We used a machine-learned model to estimate what the named method would give for every value below; these are not calculations or measurements. Some random noise has been added.

What does surrogate HSE06 give for the binding energy (energy released when two neutral defects form a neutral pair) of an interstitial W atom and an interstitial Na atom on neighbouring sites in SiGe, ordered as zinc blende (the real alloy is random)? 0.7 eV.
Modelling the Mn_i defect attached to the vacancy-centred Te3V cluster in germanium with surrogate HSE06, one finds that the interstitial detachment energy (cost of moving the added interstitial far from the cluster, all species neutral) is 1.9 eV.
The entry for a vacancy decorated with one Sb on adjacent substitutional sites in silicon with the Pt_i defect attached (remark: all defects neutral) records the surrogate HSE06 stepwise interstitial binding energy as 4.52 eV.
For silicon containing an interstitial F atom attached to a monovacancy with three As substituted in its first shell, the incremental binding energy (separate cluster and interstitial minus the combined complex, all neutral) expected from surrogate HSE06 is 2.90 eV.
The entry for the N_i defect trapped by a vacancy decorated with two Bi on adjacent substitutional sites in germanium records the surrogate HSE06 trap binding energy (last interstitial only, all species neutral, positive if trapped) as about 2.3 eV.
Evaluating the binding energy (energy released when two neutral defects form a neutral pair) for substitutional Zr as a nearest neighbour of a substitutional Zn atom in silicon with surrogate HSE06 gives 1.46 eV.
The surrogate HSE06 functional places the binding energy (energy released when two neutral defects form a neutral pair) for a single Br atom replacing Si and Sc on the Si sublattice in adjacent positions in the SiGe, ordered as zinc blende (the real alloy is random) lattice at 1.2 eV.
For reference, the surrogate HSE06 pair binding energy (neutral charge states, negative if unbound) for the Ag_Si substitutional defect next to Cl occupying one Si site in silicon is about 2.5 eV.
We report the surrogate HSE06 pair binding strength (energy by which the neutral pair lies below its separate neutral constituents) for the As-on-Si substitution and the Ta_Si substitutional defect side by side in SiGe, ordered as zinc blende (the real alloy is random) as 0.4 eV.
Surrogate HSE06 pair dissociation energy (energy needed to split the neutral pair into isolated neutral defects) for an empty Ge lattice site adjacent to Sc substituting for Ge in SiGe: 2.9 eV.
For the complex formed when interstitial Ag joins the P4V complex in silicon (remark: all defects neutral), surrogate HSE06 gives the interstitial trapping energy as 3.8 eV.
The surrogate HSE06 value of the total neutral-cluster binding energy for the dopant-decorated vacancy SeGeV in silicon is 3.5 eV.
Property: total binding energy; system: a complex of one vacancy and one In and two Sn on adjoining lattice sites in Si (remark: all defects neutral); surrogate HSE06 value: 3.38 eV.
For a pair of adjacent defects in Si comprising Nb on the Si sublattice and a vacant lattice site (remark: all defects neutral), the surrogate HSE06 binding energy is 2.9 eV.
